Rough figures, taken from calculations and perturbed at random

1. baddeleyite (ZrO₂), Sc_Zr-Si_Zr pair: approximate HSE06 transition level above valence band (0/-1) 0.81 eV
2. HfZrO4 [Pc], C on O's site next to Si on Hf's site, an ordered alloy: approximate HSE06 transition level above valence band (+2/+1) 3.44 eV